Estimates for ideal, clean interfaces

Calculations on the hexagonal Hf5Al3N (10-10)/TaN (10-11) (P-62m) interface with estimated r2SCAN+rVV10 yield an ideal work of separation of 3.24 J/m².
Calculations on the monoclinic HfO2 (10-1)/orthorhombic BaPbO3 (001) interface with estimated r2SCAN+rVV10 yield an ideal work of separation of 2.07 J/m².
With estimated r2SCAN+rVV10, we obtain for the andalusite-type Al2SiO5 (001)/Ag (111) interface (remark: this method failed a lab check: a work of adhesion's change between two substrates) an ideal work of separation of 0.64 J/m².
With estimated r2SCAN+rVV10, we obtain for the WC-type ZrTe (10-10)/cubic BP (110) interface (remark: this method failed a lab check: work of separation) an ideal work of separation of 0.33 J/m².
Calculations on Im-3m Ta(100) on Cmcm ScGe2(010) with estimated r2SCAN+rVV10 yield an ideal work of separation of 4.11 J/m².
Calculations on the NaCl-type NdS (100)/cubic PrN (100) interface with estimated r2SCAN+rVV10 (remark: this method failed a lab check: work of separation) yield an ideal work of separation of 0.95 J/m².
Calculations on the tetragonal BaZrN2 (001)/hexagonal Sc2O2S (0001) interface with estimated r2SCAN+rVV10 yield an ideal work of separation of 0.68 J/m².
With estimated r2SCAN+rVV10, we obtain for the hexagonal Nb3S4 (10-10)/orthorhombic Sr2Nb2O7 (010) interface (remark: this method failed a lab check: work of separation) an ideal work of separation of 1.17 J/m².
With estimated r2SCAN+rVV10, we obtain for Ti(0001) on MgF2(100) (rutile structure) (remark: this method failed a lab check: a work of adhesion's change between two substrates) an ideal work of separation of 0.98 J/m².
With estimated r2SCAN+rVV10, we obtain for the tetragonal W5Si3 (101)/trigonal SiO2 (01-11) interface (remark: this method failed a lab check: work of separation) an ideal work of separation of 2.1 J/m².
Calculations on the cubic KMgF3 (110)/cubic InSb (110) interface with estimated r2SCAN+rVV10 yield an ideal work of separation of 0.4 J/m².
Calculations on the monoclinic Pd7Se2 (001)/hexagonal Pt2Ge (10-10) interface with estimated r2SCAN+rVV10 yield an ideal work of separation of 2.62 J/m².
With estimated r2SCAN+rVV10, we obtain for Fm-3m CeO2(110) on Pbam Ca2SnO4(101) an ideal work of separation of 1.46 J/m².
With estimated r2SCAN+rVV10, we obtain for the face-centered cubic Ni (110)/tetragonal SrNb4O6 (001) interface an ideal work of separation of 1.77 J/m².
With estimated r2SCAN+rVV10, we obtain for I4/mcm W5Si3(110) on F-43m InP(110) (remark: this method failed a lab check: work of separation) an ideal work of separation of 2.64 J/m².
With estimated r2SCAN+rVV10, we obtain for I4/m Ti4O5(001) on Pn-3m SiC2N4(100) (remark: this method failed a lab check: work of separation) an ideal work of separation of 1.69 J/m².
With estimated r2SCAN+rVV10, we obtain for the hexagonal YCu5 (11-21)/hexagonal MoS2 (0001) interface (remark: this method failed a lab check: work of separation) an ideal work of separation of 1.25 J/m².
Calculations on P63/mmc Ti2InN(0001) on P63/mmc Lu(10-11) with estimated r2SCAN+rVV10 yield an ideal work of separation of 3.21 J/m².
Calculations on P42/mnm IrO2(101) on P63/m Nb3Se4(11-20) with estimated r2SCAN+rVV10 yield an ideal work of separation of 1.49 J/m².
Calculations on the Ti-terminated aluminium diboride-type TiB2 (0001)/Sb (0001) interface with estimated r2SCAN+rVV10 (remark: this method has passed no lab check, and failed one on pairs that react) yield an ideal work of separation of 2.48 J/m².
With estimated r2SCAN+rVV10, we obtain for the hexagonal Nd2O3 (0001)/cubic BAs (110) interface an ideal work of separation of 1.27 J/m².
Calculations on P63/mmc MnSb(10-11) on R-3m Ti8C5(01-12) with estimated r2SCAN+rVV10 yield an ideal work of separation of 2.68 J/m².
Calculations on the WC-type MoP (10-11)/orthorhombic PdSe2 (001) interface with estimated r2SCAN+rVV10 (remark: this method failed a lab check: work of separation) yield an ideal work of separation of 1.61 J/m².
With estimated r2SCAN+rVV10, we obtain for the D88 Ti5Si3 (0001)/orthorhombic Cu2GeTe3 (101) interface an ideal work of separation of 3.16 J/m².